compound & space group & method & remark & result \\
\hline
Fd-3m Ge(100) on P-3m1 SrMg2Sb2(0001) & - & ML-r2SCAN+rVV10 & this method failed a lab check & work of separation 1.0 J/m² \\
melt-quenched amorphous La$_{0.93}$Si$_{0.07}$O$_{1.535}$ & - & ML-r2SCAN meta-GGA & a learned potential made the glass & static dielectric constant 26 \\
zinc metasilicate & #60 & ML-r2SCAN meta-GGA & without LO-TO splitting & highest zone-center phonon 1114 cm⁻¹ \\
BAs(110) with a ScIr overlayer & - & ML-r2SCAN with HSE06 band edges & this method failed a lab check & electron barrier 1.4 eV \\